Learned estimates of DFT results.

SrZnO₂ (P4̄m2), (001)-oriented surface
functional: ML-r²SCAN
ionization potential: 3.50 eV

K₃OBr (P6₃/mmc), (101̄0)-oriented surface
functional: ML-r²SCAN+rVV10
ionization potential: 2.66 eV

BaLuHO₂ (P2₁2₁2₁), (110)-oriented surface
functional: ML-r²SCAN
ionization potential: 4.33 eV

Li₅AsSe (P6₃/mmc), (101̄0)-oriented surface
functional: ML-r²SCAN
ionization potential: 3.31 eV

Cr2WO6 (R-3m), (10-14) surface
functional: ML-r²SCAN+U+rVV10
ionization potential: 6.29 eV

CoGa5(BO3)6 (P321), (01-11) surface
functional: ML-r²SCAN
ionization potential: 7.08 eV

SiF4 (I-43m), (110) surface
functional: ML-r²SCAN
ionization potential: 10.27 eV

NbGe₁₅B₈P₈ (P2₁), (100)-oriented surface
functional: ML-r²SCAN
ionization potential: 4.96 eV

Cs3Sr2USe6 (C2/m), (11-1) surface
functional: ML-r²SCAN
ionization potential: 3.69 eV

Nb₂Zn₃S₂O₆ (P1̄), (100)-oriented surface
functional: ML-r²SCAN+rVV10
ionization potential: 6.49 eV

Y₃CBr₅ (P1̄), (010)-oriented surface
functional: ML-r²SCAN+rVV10
ionization potential: 4.60 eV

SrCa₂P₂ (P3̄m1), (101̄1)-oriented surface
functional: ML-r²SCAN
ionization potential: 3.43 eV

YInS₃ (R3̄), (101̄4)-oriented surface
functional: ML-r²SCAN
ionization potential: 6.31 eV

Na₅V₂N₅ (C2/m), (100)-oriented surface
functional: ML-r²SCAN+rVV10
ionization potential: 2.57 eV

Sr12PdSn5O24 (P-1), (001) surface
functional: ML-r²SCAN
ionization potential: 3.99 eV

Rb₂CdGeTe₄ (Fddd), (001)-oriented surface
functional: ML-r²SCAN+rVV10
ionization potential: 4.66 eV